formula	theory	interfacial energy [J m-2]
GaN(000-1)/TiC interface	ML-DFT-r2SCAN	-0.61
ScPt on SiGe(110)	ML-DFT-r2SCAN	0.46
AlAs(001)/TiIr interface	ML-DFT-r2SCAN	0.87
InAlAs2(110)/ZrGa interface	ML-DFT-r2SCAN	0.18
LaPd5 on AlGaAs2(110)	ML-DFT-r2SCAN	-0.05
Ta2B on GaN(10-10)	ML-DFT-r2SCAN	1.68
CdS(0001)/Ti3SiC2 interface	ML-DFT-r2SCAN	-2.19
Ga2AsP(110)/HfSn interface	ML-DFT-r2SCAN	0.29
BAs(110)/K interface	ML-DFT-r2SCAN	0.11
AlGaAs2(001)/Pd5B2 interface	ML-DFT-r2SCAN	0.58
Ir on H-terminated diamond(001)	ML-DFT-r2SCAN	3.09
BeTe(001)/ScB2 interface	ML-DFT-r2SCAN	0.80
PtZn on CdTe(110)	ML-DFT-r2SCAN	0.94
AlGaN2(0001)/ReO3 interface	ML-DFT-r2SCAN	-2.60
ZnSe(110)/Nb3Sn interface	ML-DFT-r2SCAN	0.76
CdSe(0001)/NbPt2 interface	ML-DFT-r2SCAN	1.21